{"formula": "KWO3", "sg": "Pm-3m", "xc": "ML-r2SCAN+U", "predicted VBM–CBM gap [eV]": 0.00}
{"formula": "interface of β-AlGa0.75In0.25O3 with β-Al0.25In0.5Ga1.25O3 grown on β-Ga2O3(010)", "xc": "an ML model of a dielectric-dependent hybrid with spin–orbit coupling", "remark": "this method failed a lab check", "conduction band offset (β-Al0.25In0.5Ga1.25O3 relative to β-AlIn0.25Ga0.75O3) [eV]": -0.93}
{"formula": "SiC(100) [F-43m] on SnO2(100) [P42/mnm]", "xc": "ML-r2SCAN+rVV10 with HSE06 band edges", "valence band offset (SiC relative to SnO2) [eV]": 1.99}
{"formula": "(101)-oriented orthorhombic IrReHf2 surface", "sg": "Amm2", "xc": "ML-GGA-PBEsol", "E_vac − E_F [eV]": 4.09}
{"formula": "orthorhombic AgKS", "sg": "Pnma", "xc": "ML-r2SCAN+rVV10", "electron band mass [m_e]": 0.52}
{"formula": "film of CoSi2(111) [Fm-3m] on LiRhO2(0001) [R-3m]", "xc": "ML-r2SCAN+rVV10 with HSE06 band edges", "remark": "this method failed a lab check", "n-type SBH [eV]": 2.31}
{"formula": "fcc Ga", "case": "dilute solid solution of titanium", "xc": "ML-r²SCAN", "enthalpy of solution from the pure element [eV]": -1.07}
{"formula": "interface of Ga0.8125In0.1875As with Al0.75In0.25As grown on In0.4375Ga0.5625As(001)", "xc": "ML-HSE06 with spin–orbit coupling", "remark": "this method failed a lab check", "conduction band offset (In0.25Al0.75As relative to In0.1875Ga0.8125As) [eV]": 0.69}
{"formula": "NbP(101) [I41md]/LiF(100) [Fm-3m] interface", "xc": "ML-r2SCAN+rVV10", "remark": "this method failed a lab check", "work of separation per unit area [J m-2]": 0.39}
{"formula": "orthorhombic ZnTmRbSe3", "sg": "Cmcm", "xc": "ML-r2SCAN+rVV10", "remark": "without LO-TO splitting", "highest phonon wavenumber at q = 0 (without LO–TO splitting) [cm⁻¹]": 235}
{"formula": "hexagonal AgGd6O2", "sg": "P-62m", "xc": "ML-r²SCAN", "modulus of rigidity (G) [GPa]": 27.7}
{"formula": "CuZn(110) on TiO2(100) (rutile structure)", "xc": "ML-r2SCAN+rVV10", "remark": "this method failed a lab check", "interface separation energy [J m-2]": 0.62}
{"formula": "Nb6C5 on GaP(001)", "xc": "ML-r2SCAN with HSE06 band edges", "remark": "this method failed a lab check", "n-type SBH [eV]": 0.99}
{"formula": "B6As(10-11) [R-3m] on ZnTe(110) [F-43m]", "xc": "ML-r2SCAN+rVV10 with HSE06 band edges", "valence band offset (B6As relative to ZnTe) [eV]": -0.66}
{"formula": "(10-1)-oriented monoclinic GaAuIr3Sb3 surface", "sg": "Pm", "xc": "ML-r²SCAN", "DFT-r2SCAN adsorption energy of atomic hydrogen [eV]": -0.64}
{"formula": "interface of La0.5Y0.5Al0.75Sc0.25O3 with AgSbO3 grown on Sr0.5Pb0.5TiO3(001)", "xc": "an ML model of a dielectric-dependent hybrid with spin–orbit coupling", "remark": "this method failed a lab check", "conduction band offset (AgSbO3 relative to La0.5Y0.5Al0.75Sc0.25O3) [eV]": -4.04}
{"formula": "(100)-oriented cubic TaK3Te4 surface", "sg": "I-43m", "xc": "ML-r2SCAN+rVV10", "valence band maximum below the vacuum level [eV]": 5.32}
{"formula": "amorphous germanium-antimony-tellurium-sulfur (26 at.% Ge, 22 at.% Sb, 27 at.% Te and 25 at.% S)", "xc": "ML-r2SCAN+D3", "remark": "a learned potential made the glass", "predicted bandgap without tail states [eV]": 1.20}
{"formula": "interface of PbSn0.75Zr0.25O3 with YInO3 grown on KNbO3(001)", "xc": "an ML model of a dielectric-dependent hybrid with spin–orbit coupling", "remark": "this method failed a lab check", "valence band offset (PbZr0.25Sn0.75O3 relative to YInO3) [eV]": 0.44}
{"formula": "Cu2SiS3", "sg": "Imm2", "case": "(310) surface", "xc": "ML-r2SCAN+rVV10", "E_surf [J m-2]": 0.60}
{"formula": "amorphous Si23.2B16.8O37.2N22.8", "xc": "ML-r2SCAN+rVV10", "remark": "a learned potential made the glass", "per-atom formation energy [eV per atom]": -2.02}
{"formula": "trigonal CaSb2O6", "sg": "P-31m", "xc": "ML-r²SCAN", "electron band mass [m_e]": 0.42}
{"formula": "film of SrSn2As2(0001) [R-3m] on CaMgC2O6(21-34) [R-3]", "xc": "ML-r2SCAN+rVV10 with HSE06 band edges", "remark": "this method failed a lab check", "n-type SBH [eV]": 2.50}
{"formula": "non-crystalline W-La-O (cation ratio W:La = 71:29)", "xc": "ML-r²SCAN", "remark": "a learned potential made the glass", "static relative permittivity": 12.2}